Estimates, from a fitted model

Columns: ML-estimated band gap [eV]; ML-estimated formation enthalpy [eV per atom]; ML-estimated average atomic volume [Å^3]
Ba2ZnSe0.3S2.7: 3.03 -1.96 26.9
Li3Al3Sb4Te12: 0.81 -0.50 30.3
NaInAs2S5: 2.16 -0.53 23.3
Ca2YSbO6: 4.17 -3.04 13.05
LiBi0.9Sb0.1PdSe3: 0.60 -0.59 22.8
Te0.8PbSe0.2: 0.24 -0.38 32.3
Lu7RbS11 (Cmce, #64): 2.09 -2.22 24.6
CuInO3: 1.60 -1.25 11.41
Pb0.98Pt0.02Te: 0.30 -0.36 33.1
CuO3Ti: 2.52 -2.30 10.98
BaSm2Sn2Se2S4: 1.43 -1.65 26.5
Mg1.07Al0.01Ga1.93O4: 5.43 -2.58 10.17
Ca2SmTmSe5: 2.10 -2.15 26.1
HgPt1.5Ni0.5Se3: 0.62 -0.33 20.6
TaCoBiO5: 2.50 -2.07 12.78
GeScAgSe3: 1.17 -0.89 22.4
Cu2PH12C4Br5: 2.97 -0.24 14.60
CdH3C2N3Cl2O: 4.59 -0.48 13.74
SmZn0.9Cu0.1AsO: 1.58 -1.98 17.80
CuInS1.26Se0.74: 1.23 -0.57 22.2
Ca2FeH6O6: 3.21 -1.74 8.94
Zn0.73Mg0.27Al2O4: 6.61 -3.15 9.53
Ho2CoVO6: 1.17 -3.01 11.29
Ca2ZnAs2: 1.49 -1.04 23.9
SrHo2Se4: 2.29 -2.19 27.1
Al0.9In0.1N: 4.96 -1.47 10.90
Ti0.8Gd0.2O2: 3.34 -3.38 11.31
CsH2(IO3)3: 4.11 -0.73 15.49
Cu1.95Hg0.033Zn1.067Sn0.96Se4: 0.96 -0.49 23.0
In4Se2.88S0.12: 0.67 -0.46 27.5
Cs2TiCu2S4 (P42/mcm): 2.29 -1.22 24.5
Si2Sb0.5Bi0.5: 0.41 0.06 23.3